Approximate values from a learned model for real and hypothetical materials (not calculations):

At the ML-r2SCAN level, the (211) surface of CoIr2S4 in Fd-3m (from the bulk band edges) shows an ionization potential (IP) of 5.6 eV.